These calculated values have been blurred a little, so none is exact.

[approximate r2SCAN] The segregation energy at the most favourable site for Ta solute in Ag at 500 K is -0.07 eV.
Approximate HSE06 interface segregation energy with respect to a bulk-like site in In0.25Ga0.75N for an interstitial copper atom at the interface of In0.25Ga0.75N grown on (0001)-oriented GaN (sheet concentration of 2.85×10¹⁴ atoms/cm²): 0.1 eV.
As for cubic Bi2Sn2O7(110) contacted by AuCu3-type TmIn3(110) (remark: this method failed a lab check: a barrier's change between two metals on one substrate; 4f levels left out), the Schottky barrier to the valence band with approximate r²SCAN+rVV10 with HSE06 band edges comes out at about 2.9 eV.
Note on vacancy-assisted diffusion of substitutional N on C sites in rock-salt tantalum(IV) carbide (Fm-3m, no. 225): highest transition-state energy among solute hops with approximate r2SCAN is about 2.84 eV.
Q: What is the approximate r2SCAN energy of the lowest-lying structure found with net charge +3 and pair distance 5.23 Å, referenced to the closest pair for the Hf–vacancy complex (Hf_Y–Vac_O) in cubic yttrium(III) oxide (Ia-3, no. 206)? A: 0.2 eV.
The predicted partitioning energy (bulk Al0.5Ga0.5As minus bulk GaAs) for indium substituted for aluminum or gallium at the interface between Al0.5Ga0.5As and the GaAs(001) substrate (sheet concentration of 1.56×10¹⁴ atoms/cm²), using approximate r2SCAN, is about -0.12 eV.
In the case of a Σ9(114) grain boundary in Co, second form, with C in hole 1 and C in hole 3, the segregation energy normalised per defect from approximate r²SCAN (Ansatz, mesh ang: 45) is -0.8 eV.
For ScPd on Si(110) (remark: this method failed its lab check), the Schottky barrier to the valence band at the approximate r²SCAN with HSE06 band edges level of theory is 0.64 eV.
Approximate r²SCAN+rVV10 with HSE06 band edges conduction-band edge of antimonene above that of TeO2 for an antimonene/TeO2 heterobilayer: -0.7 eV.
For a system consisting of Ni_i migration in diamond-cubic carbon (Fd-3m, no. 227, neutral charge state), the approximate r2SCAN migration barrier in all three dimensions is 0.4 eV.
The short answer is that the approximate r2SCAN segregation energy at the most favourable site for F solute in Mo at 600 K is -3.08 eV.
Result for vacancy-assisted diffusion of substitutional Be on In sites in bixbyite indium sesquioxide (Ia-3, no. 206, 4- charge state) (remark: The guest and the vacancy have formal charges of one sign, so they may repel, and be kept together only by the definition), approximate HSE06 level, highest transition-state energy among solute hops: about 1.0 eV.
With the approximate HSE06+SOC functional, the conduction-band edge of In0.125Al0.875P above that of In0.25Ga0.75P for In0.25Ga0.75P/In0.125Al0.875P on In0.25Ga0.75P(001) works out to about -0.54 eV.
The valence-band edge of In2Se3-oct above that of BiI3 for a BiI3/In2Se3-oct heterobilayer (remark: this method failed a lab check: barrier for holes), according to approximate r²SCAN+rVV10 with HSE06 band edges, is about -0.4 eV.
The conduction-band edge of BaSnO3 above that of LaInO3 that approximate dielectric-dependent hybrid+SOC assigns to LaInO3/BaSnO3 on PrScO3(001) (remark: this method failed a lab check: barrier for electrons) is about -2.1 eV.
